Machine-learning estimates, not calculations

We ran surrogate r²SCAN+rVV10 on Cd(0001)/ZrSi(111) (FeB structure) (remark: this method has passed no lab check, and failed one on pairs that react) and found that its work of interfacial separation per unit area is 1.59 J m-2.

When P63/mmc LaSeF(0001) on P-62m CaAgAs(10-10) is calculated with surrogate r²SCAN+rVV10, the interface separation energy is 1.8 J m-2.

When Ag(001)/GaPO4(01−12) (berlinite structure) is calculated with surrogate r²SCAN+rVV10 (remark: this method failed a lab check: a work of adhesion's change between two substrates), the work of interfacial separation per unit area is 0.54 J m-2.

When I4/mcm Co2B(211) on P6/mmm BaAg5(11-21) is calculated with surrogate r²SCAN+rVV10, the interface separation energy is 2.34 J m-2.

When Pd(001) on Mo2C(110) (ζ-Fe2N structure) is calculated with surrogate r²SCAN+rVV10 (remark: this method has passed no lab check, and failed one on pairs that react), the work of interfacial separation per unit area is 4.21 J m-2.

We ran surrogate r²SCAN+rVV10 on a ScPd3(111)/PtF4(100) stack (remark: this method failed a lab check: work of separation) and found that its interface separation energy is 2.33 J m-2.

When an In(001)/LiTl(110) stack is calculated with surrogate r²SCAN+rVV10, the interface separation energy is 1.08 J m-2.

We ran surrogate r²SCAN+rVV10 on P63/mmc ZrNi3(10-10) on P6/mmm ThIr5(11-21) and found that its interface separation energy is 4.58 J m-2.